crystal & symmetry & method & direct optical absorption coefficient α at λ = 589 nm [per μm] \\
\hline
monoclinic rhodium phosphate & P2$_{1}$/c, #14 & ML-r2SCAN shifted to the HSE06 gap & 0.0 \\
monoclinic barium hexafluorotitanate & C2/m, #12 & ML-r2SCAN+rVV10 shifted to the HSE06 gap & 0.0 \\
monoclinic Be$_{2}$Ge$_{2}$AsN$_{3}$ & C2, #5 & ML-r2SCAN shifted to the HSE06 gap & 0.0 \\
C14H14P2NbO4 & C2/c & ML-r2SCAN+rVV10 shifted to the HSE06 gap & 0.0 \\
monoclinic RaBa$_{2}$F$_{8}$ & C2/m, #12 & ML-r2SCAN shifted to the HSE06 gap & 0.0 \\
rhombohedral BaMg$_{2}$P$_{2}$O$_{8}$ & R-3, #148 & ML-r2SCAN shifted to the HSE06 gap & 0.0 \\
DySc(BO3)2 & R-3 & ML-r2SCAN shifted to the HSE06 gap & 0.0 \\
Ba6Ra4Sc5Bi5S15O10 & P31c & ML-r2SCAN+rVV10 shifted to the HSE06 gap & 0.0 \\
CsAgPuSe3 & Cmcm & ML-r2SCAN+rVV10 shifted to the HSE06 gap & 19.9 \\
cubic Ba$_{4}$TiAs$_{4}$ & P-43n, #218 & ML-r2SCAN+rVV10 shifted to the HSE06 gap & 20.5 \\
monoclinic AgCuZrSe$_{3}$ & P2$_{1}$/m, #11 & ML-r2SCAN shifted to the HSE06 gap & 10.2 \\
ZrAuSb & F-43m & ML-r2SCAN shifted to the HSE06 gap & 57.8 \\
V2SCl5 & Pc & ML-r2SCAN+U shifted to the HSE06 gap & 0.2 \\
monoclinic Li$_{5}$Mn$_{7}$O$_{16}$ & P2/m, #10 & ML-r2SCAN+U shifted to the HSE06 gap & 0.1 \\
BaCaCl4 & P4/mmm & ML-r2SCAN+rVV10 shifted to the HSE06 gap & 0.0 \\
CsScSe2 & R-3m & ML-r2SCAN+rVV10 shifted to the HSE06 gap & 0.0 \\
monoclinic Zn$_{3}$HfTi$_{2}$N$_{6}$ & C2/m, #12 & ML-r2SCAN shifted to the HSE06 gap & 0.0 \\
tetragonal silver indium tungstate & I-4, #82 & ML-r2SCAN shifted to the HSE06 gap+SOC & 0.0 \\
cubic RbBaAmWO$_{6}$ & F-43m, #216 & ML-r2SCAN shifted to the HSE06 gap & 0.0 \\
orthorhombic CsCa$_{2}$TcN$_{4}$ & Pmn2$_{1}$, #31 & ML-r2SCAN shifted to the HSE06 gap & 0.0 \\
monoclinic TlRbSiSe$_{3}$ & C2/m, #12 & ML-r2SCAN+rVV10 shifted to the HSE06 gap & 0.0 \\
Si2H4P5NaO6 & C2/c & ML-r2SCAN+rVV10 shifted to the HSE06 gap & 0.0 \\
C22H26LiF6Sb6O2Si & P-1 & ML-r2SCAN+rVV10 shifted to the HSE06 gap & 0.6 \\
orthorhombic RaNi$_{2}$Ti$_{2}$O$_{7}$ & Fmm2, #42 & ML-r2SCAN+U shifted to the HSE06 gap & 0.0 \\